Machine-learning estimates, not calculations

[ML-HSE06 hybrid DFT] monoclinic hafnium oxide (P2_1/c, No. 14), defect pair of the F interstitial and the Li interstitial: binding energy E_b (isolated defects minus complex) for E_F = E_v + E_g/2 = 0.67 eV